Output of a DFT surrogate for known or invented materials (not simulated directly)

Crystal	Symmetry	Case	Theory	Remark	Result
Bi4Ti	I-42m	-	ML-r²SCAN+rVV10	-	E_f -0.01 eV atom⁻¹
junction between Al0.75Ga0.25As0.5625Sb0.4375 and InAlP (In fraction 0.8125) grown on InAs(001)	-	-	ML-HSE06 + SOC	this method failed a lab check	valence band discontinuity ΔEv (positive if higher in the first layer) 0.41 eV
PaLi2SbO6	R-3	Pa self-interstitial	ML-r²SCAN with HSE06 band edges	further charges may be stable	donor level (+1/0) above Ev 4.12 eV
HfSi/N-terminated diamond(110) interface	-	-	ML-r2SCAN meta-GGA	-	specific interfacial energy 4.61 J/m^2
I4/mcm AgAuF4(100) on P63/mmc MoSe2(0001)	-	-	ML-r²SCAN+rVV10 with HSE06 band edges	-	valence band discontinuity ΔEv (positive if higher in the film) -1.71 eV
In2WN4	R-3	-	ML-r2SCAN meta-GGA	-	G-modulus 34.8 GPa
K6OBr4	R-3c	-	ML-r²SCAN+rVV10	-	E_f -1.77 eV atom⁻¹
Ti6In3Sc2Se16 (11-20)	R3m	-	ML-r2SCAN meta-GGA	-	surface energy per unit area 0.50 J/m^2